Output of a DFT surrogate for known or invented materials (not simulated directly):

- monoclinic ordered AgInTe0.5S1.5 (space group C2, #5): ML-HSE predicted bandgap 1.32 eV
- rhombohedral As2Te2Se (space group R-3m, #166), Ag interstitial (Ag_i): an ML model of the study of a defect (r2SCAN+rVV10, against HSE06's band edges) (remark: further charges may be stable) energy of formation of the defect with the Fermi energy at the gap centre, in the growth limit that favours it 0.90 eV
- monoclinic Mg3MnO8Al2 (space group C2/m, #12): ML-r2SCAN+U (remark: without LO-TO splitting) highest phonon wavenumber at q = 0 (without LO–TO splitting) 779 cm-1
- amorphous As oxynitride with 27% N: ML-r²SCAN (remark: a learned potential made the glass) ΔEf -1.35 eV per atom